Crystal	Symmetry	Theory	Remark	Result
trigonal SrBi3YbSnTe6	P3m1, No. 156	ML-HSE06	-	predicted energy band gap 0.78 eV
triclinic RhZr3S6	P-1, No. 2	ML-r2SCAN	-	intraband plasma frequency 2.06 eV
trigonal ordered Li1.5Rb0.5PO3F	P-3m1, No. 164	ML-r2SCAN	-	electronic dielectric constant 2.18
InAs/In0.0625Al0.8125Ga0.125As0.1875Sb0.8125 heterojunction, coherently strained to (001)-oriented Al0.6875Ga0.3125Sb	-	ML-HSE06 with spin–orbit coupling	this method failed a lab check	conduction band offset of In0.0625Al0.8125Ga0.125As0.1875Sb0.8125 with respect to InAs 1.35 eV